Machine-learning estimates, not calculations

Task: estimate the ML-predicted HSE06 result for In interstitial carrying total charge +1 in SiC (F-43m) (3C).
Answer: long-range migration barrier 2.5 eV